Estimated by a model fitted to DFT

a film of face-centered cubic Al(110) on monoclinic Pt3Si(10-1) was studied in estimated r2SCAN+rVV10, where its work of separation equals 3.61 J m⁻². P-31c Ti6O(0001) on Pnma PdGe(101) was studied in estimated r2SCAN+rVV10, where its work of separation equals 3.82 J m⁻². Within estimated r2SCAN+rVV10, P21/c As2S3(010) on R-3 CaSnO3(10-14) is found to have a work of separation of 0.52 J m⁻². a film of cubic Ni3Ge(100) on ε-ZnO2H2(001) was studied in estimated r2SCAN+rVV10 (remark: this method failed a lab check: work of separation), where its work of separation equals 1.69 J m⁻². Within estimated r2SCAN+rVV10, Fe(110) on InTaO4(010) (wolframite structure) (remark: this method failed a lab check: a work of adhesion's change between two substrates) is found to have a work of separation of 2.04 J m⁻². a Pt3Sn(111)/Y-ended YB2(0001) stack was studied in estimated r2SCAN+rVV10 (remark: this method has passed no lab check, and failed one on pairs that react), where its work of separation equals 3.78 J m⁻². Within estimated r2SCAN+rVV10, a film of hexagonal AuSn(0001) on palmierite-type Sr3V2O8(0001) (remark: this method failed a lab check: work of separation) is found to have a work of separation of 0.66 J m⁻². Within estimated r2SCAN+rVV10, a film of rhombohedral NaHoS2(0001) on α-NaFeO2-type KBiS2(11-20) is found to have a work of separation of 0.51 J m⁻². a film of stannite-type Cu2CdGeTe4(110) on cubic BaZrO3(110) was studied in estimated r2SCAN+rVV10, where its work of separation equals 0.86 J m⁻². Within estimated r2SCAN+rVV10, a film of rhombohedral InSe(0001) on tetragonal Sr2ZnN2(110) is found to have a work of separation of 0.37 J m⁻². Within estimated r2SCAN+rVV10, R-3m MoB2(10-14) on I4/mcm Ta2Si(211) is found to have a work of separation of 3.96 J m⁻². Within estimated r2SCAN+rVV10, a film of cubic AlP(110) on cubic K2SiF6(110) is found to have a work of separation of 0.54 J m⁻². Within estimated r2SCAN+rVV10, a film of CsCl-type YAg(100) on MgCu2-type YNi2(111) is found to have a work of separation of 2.88 J m⁻². Within estimated r2SCAN+rVV10, a film of orthorhombic Ir2Si(001) on tetragonal MnIr(112) is found to have a work of separation of 5.3 J m⁻². Within estimated r2SCAN+rVV10, a film of hexagonal TiSe(10-10) on cubic YMg(100) is found to have a work of separation of 1.79 J m⁻². a film of cubic Laves phase MgCu2(100) on CsCl-type TbMg(100) was studied in estimated r2SCAN+rVV10, where its work of separation equals 2.47 J m⁻².